These calculated values have been blurred a little, so none is exact

compound & space group & system & functional & binding energy (positive if they attract) (Fermi level at mid-gap) [eV] \\
\hline
monoclinic HfO2 & P21/c & one Sc atom in place of a host Hf atom and substitutional Zr on the Hf site side by side & approximate HSE06 & 0.04 \\